A fitted model's guesses (not first-principles results):

ML-DFT (r2SCAN) run on Ba2As2Se2O11 [P21/m, no. 11] finished: hole mass = 7.6 m_e